# Approximate values from a learned model for possibly hypothetical materials (not simulated directly)

Crystal & Symmetry & Case & Theory & Remark & Result \\
\hline
amorphous 50In$_2$O$_3$·32.8SnO$_2$·6.2Ga$_2$O$_3$·10.9ZnO & - & - & ML-r2SCAN+rVV10 & a learned potential made the glass & density 6.66 g/cm³ \\
DyGeHI4Br2 & P-1 & (102) surface & ML-r2SCAN+rVV10 & 4f levels left out & ionization energy 6.58 eV \\
amorphous Al$_{0.92}$Y$_{0.08}$O$_{0.571}$N$_{0.619}$ & - & - & ML-r2SCAN+rVV10 & a learned potential made the glass & formation energy -2.24 eV/atom \\
monoclinic barium orthogermanate (Ba$_2$GeO$_4$) & P2$_1$/c & Al$_\text{Ge}$ center & ML-HSE06 & further charges may be stable & transition level above valence band (0/-1) 1.19 eV \\